Neural-network predictions for materials that may not exist (not first-principles results):

According to ML-r²SCAN, cubic Tb₆Mn₂₃Zn₃Cu₁₅ (Fm3̄m) (remark: probably metallic, and in good metals electrons carry most of the heat) has a minimum lattice thermal conductivity of 0.86 W/(m K). At the ML-r²SCAN level, monoclinic Mg₃Ti₁₀Al₅NiPd₁₂ (Pm) (remark: probably metallic, and in good metals electrons carry most of the heat) shows a minimum lattice thermal conductivity of 0.98 W/(m K). According to ML-r²SCAN, hexagonal SrPd₆Ag₄ (P6̄m2) (remark: probably metallic, and in good metals electrons carry most of the heat) has a minimum lattice thermal conductivity of 0.638 W/(m K). At the ML-r²SCAN level, rhombohedral Mg₂Zn₁₇ (R3̄m) (remark: probably metallic, and in good metals electrons carry most of the heat) shows a minimum lattice thermal conductivity of 0.798 W/(m K). At the ML-r²SCAN level, ZrHf2Zn3 (P4/mmm) (remark: probably metallic, and in good metals electrons carry most of the heat) shows a minimum lattice thermal conductivity of 0.739 W/(m K). At the ML-r²SCAN level, Sc3RhIr2 (P4/mmm) (remark: probably metallic, and in good metals electrons carry most of the heat) shows a minimum lattice thermal conductivity of 0.88 W/(m K). At the ML-r²SCAN level, rhombohedral RbZr₂(SbO₄)₃ (R3̄c) shows a minimum lattice thermal conductivity of 1.15 W/(m K). According to ML-r²SCAN, Ba4Au2Al3 (C2/m) (remark: probably metallic, and in good metals electrons carry most of the heat) has a minimum lattice thermal conductivity of 0.309 W/(m K). At the ML-r²SCAN level, monoclinic Y₄Rh₂Au₅ (P2/m) (remark: probably metallic, and in good metals electrons carry most of the heat) shows a minimum lattice thermal conductivity of 0.501 W/(m K). According to ML-r²SCAN, orthorhombic V₆AuSn (Amm2) (remark: probably metallic, and in good metals electrons carry most of the heat) has a minimum lattice thermal conductivity of 0.99 W/(m K). At the ML-r²SCAN level, TaAl28 (I-43m) (remark: probably metallic, and in good metals electrons carry most of the heat) shows a minimum lattice thermal conductivity of 1.05 W/(m K). According to ML-r²SCAN+rVV10, triclinic C₆H₈O₄ (P1̄) has a minimum lattice thermal conductivity of 1.15 W/(m K). According to ML-r²SCAN+U, trigonal AgYMnCa₆ (P3̄1c) (remark: probably metallic, and in good metals electrons carry most of the heat) has a minimum lattice thermal conductivity of 0.425 W/(m K). According to ML-r²SCAN, orthorhombic RbBa₂TaNb₂O₁₀ (Cmcm) has a minimum lattice thermal conductivity of 0.94 W/(m K). At the ML-r²SCAN level, orthorhombic Sc₂Zn₃Al (Cmmm) (remark: probably metallic, and in good metals electrons carry most of the heat) shows a minimum lattice thermal conductivity of 1.01 W/(m K). At the ML-r²SCAN level, tetragonal Zn₃Pt₄ (I4/mmm) (remark: probably metallic, and in good metals electrons carry most of the heat) shows a minimum lattice thermal conductivity of 0.784 W/(m K).